Rough figures, taken from calculations and perturbed at random.

Here the three-dimensional migration energy for interstitial Zr (Zr_{i}) diffusion in ordered zinc blende SiGe (F-43m, neutral, unpaired electrons: 2) is given by approximate HSE as about 2.05 eV.
Approximate r²SCAN predicts the three-dimensional migration energy for migration of the P_{N}–V_{N} pair in gallium nitride (+1 charge state) to be 4.27 eV.
The approximate r²SCAN data give the E_m along [0 1 0] for interstitial Co (Co_{i}) diffusion in β-gallium oxide (C2/m, +3 charge state) (remark: r2SCAN's barrier changed by -0.31 eV from the smaller supercell to the larger, so it may not be converged in the cell's size; At the highest saddle the closed shell isn't the lowest electronic state; If the spin changes on the way, to 4 unpaired electrons, the barrier in r2SCAN in the smaller cell could be as low as 1.05 eV; In r2SCAN, in the smaller cell, this record's own spin lies at only 0.96 eV at the highest saddle of the path with 4 unpaired electrons; If the spin changes on the way, to 2 unpaired electrons, the barrier in r2SCAN could be as low as 0.83 eV; If the spin changes on the way, to 2 unpaired electrons, the barrier in HSE06 could be as low as 0.78 eV; In r2SCAN, in the smaller cell, this record's own spin lies at only 0.80 eV at the highest saddle of the path with 2 unpaired electrons) as about 1.7 eV.
In the approximate HSE description of migration of the La_{Y}–V_{Y} pair in rhombohedral yttrium oxyfluoride (R-3m, -3 charge state), the migration energy for two-dimensional diffusion in the (0 0 1) plane is 3.8 eV.
If you need the E_m along [0 1 0] for interstitial In (In_{i}) diffusion in β-gallium oxide (C2/m, +3 charge state) (remark: In r2SCAN a form with the displaced host atom further from the guest, or the host further rearranged, lies up to 0.2 eV below the lowest compact form), approximate r²SCAN gives 0.7 eV.
This section concerns migration of the S_{O}–V_{O} pair in rutile germanium dioxide (P42/mnm, neutral), whose three-dimensional migration energy in approximate HSE is 3.72 eV.
Entry for migration of the Ge_{Si}–V_{Si} pair in 3C-silicon carbide (F-43m, neutral, unpaired electrons: 2): approximate HSE three-dimensional migration energy = 5.09 eV.
According to approximate HSE, the three-dimensional migration energy for interstitial Mg (Mg_{i}) diffusion in rhombohedral lanthanum aluminate (R-3c, +2 charge state) (remark: 2 of the search's elastic bands or relaxations gave no result, which could hide a lower path) equals about 0.73 eV.
Property: migration energy for two-dimensional diffusion in the (1 0 0) plane; system: interstitial H (H_{i}) diffusion in monoclinic hafnium oxide (P21/c, -1 charge state) (remark: The r2SCAN search in the smaller supercell gave a path whose top lies 0.5 eV above this path's highest saddle in that same cell); approximate r²SCAN value: about 1.74 eV.
The short answer is that the approximate r²SCAN migration energy for two-dimensional diffusion in the (0 0 1) plane for Sn migration by the interstitial mechanism in MoS2 (P63/mmc, bulk 2H, charge 0, unpaired electrons: 2) (remark: r2SCAN's barrier changed by -0.24 eV from the smaller supercell to the larger, so it may not be converged in the cell's size; In r2SCAN, at the lowest form, 2.0 electrons are in levels that lie above the host's conduction edge or under 0.15 eV below it, so they may be the host's, and the defect may not hold this charge there; In r2SCAN, at the highest saddle, 1.0 electrons are in levels that lie above the host's conduction edge or under 0.15 eV below it, so they may be the host's, and the defect may not hold this charge there; If the spin changes on the way, to 0 unpaired electrons, the barrier in r2SCAN could be as low as 0.82 eV) is 1.1 eV.
Approximate r²SCAN puts the E_m along [0 1 0] for interstitial Pd (Pd_{i}) diffusion in orthorhombic yttrium fluoride (Pnma, neutral) at about 0.53 eV.
The approximate HSE value of the migration barrier at least along [1 1 1] for migration of the C_{O}–V_{O} pair in bixbyite indium oxide (Ia-3, neutral) (remark: r2SCAN's barrier changed by -0.36 eV from the smaller supercell to the larger, so it may not be converged in the cell's size) is about 1.84 eV.
Within the approximate r²SCAN approximation, the E_m along [1 0 0] for Ar migration by the interstitial mechanism in HfO2 (Pca21, polar orthorhombic, charge 0) takes the value 1.72 eV.
For interstitial Mo (Mo_{i}) diffusion in bulk 2H-tungsten diselenide (P63/mmc, +2 charge state, unpaired electrons: 4) (remark: r2SCAN's barrier changed by -0.13 eV from the smaller supercell to the larger, so it may not be converged in the cell's size), the migration energy for two-dimensional diffusion in the (0 0 1) plane at the approximate r²SCAN level of theory is 1.32 eV.
Approximate r²SCAN | P migration by the vacancy mechanism in Ge (Fd-3m, diamond-cubic, on Ge's site, paired with a vacancy of Ge, charge -1) (remark: At the lowest form or the saddle a carrier is only weakly bound, and spreads over much of the supercell) | three-dimensional migration energy | about 1.36 eV
Entry for interstitial Ge (Ge_{i}) diffusion in rhombohedral lanthanum aluminate (R-3c, +4 charge state): approximate HSE E_m along [1 2 -1] = 1.44 eV.
